Estimated by a model fitted to DFT

We ran ML-r2SCAN+rVV10 on CsCl-type PrHg(110)/tetragonal Cu2S(100) (remark: this method failed a lab check: work of separation) and found that its work of interfacial separation is 1.8 J m-2.
When hexagonal Tc(0001)/fluorite-type NiSi2(110) is calculated with ML-r2SCAN+rVV10, the work of interfacial separation is 4.08 J m-2.